{"formula": "amorphous Sn64Al32W4 oxide", "xc": "ML-r2SCAN+rVV10", "remark": "a learned potential made the glass", "ΔE_f [eV atom⁻¹]": -2.16}
{"formula": "non-crystalline Co-Al (39 at.% Al, balance Co, mass density 2.413 g cm⁻³)", "xc": "ML-r2SCAN+rVV10", "remark": "a learned potential made the glass", "ΔE_f [eV atom⁻¹]": -0.01}
{"formula": "glassy Te-W-Sb (43 at.% W and 12 at.% Sb, balance Te)", "xc": "ML-r2SCAN+rVV10", "remark": "a learned potential made the glass", "ΔE_f [eV atom⁻¹]": 0.13}
{"formula": "non-crystalline Ir-B-W (9 at.% B and 7 at.% W, balance Ir)", "xc": "ML-r²SCAN", "remark": "a learned potential made the glass", "ΔE_f [eV atom⁻¹]": 0.07}